Surrogate-model predictions

P63/m Nb3Se4(10-10) on F-43m GaAs(110) by estimated r2SCAN+rVV10 (remark: this method failed a lab check: work of separation) → W_sep 1 J m⁻²
I4/mcm Cr5B3(001) on I4/mmm In(001) by estimated r2SCAN+rVV10 → W_sep 3.14 J m⁻²
RhTe(10-10) grown on SmRh(110) by estimated r2SCAN+rVV10 → W_sep 1.97 J m⁻²
Nb2AlC(0001) grown on SiC2N4(111) by estimated r2SCAN+rVV10 (remark: this method failed a lab check: work of separation) → W_sep 2.29 J m⁻²
Fm-3m TbAs(100) on Pnma LaYO3(100) by estimated r2SCAN+rVV10 (remark: this method failed a lab check: work of separation) → W_sep 0.99 J m⁻²
Ba(110)/Mo2C(101) by estimated r2SCAN+rVV10 (remark: this method has passed no lab check, and failed one on pairs that react) → W_sep 2.14 J m⁻²
Ag(111)/NbN(110) by estimated r2SCAN+rVV10 (remark: this method has passed no lab check, and failed one on pairs that react) → W_sep 2.39 J m⁻²
Zr2Si(101) grown on Hf(10-10) by estimated r2SCAN+rVV10 → W_sep 3.47 J m⁻²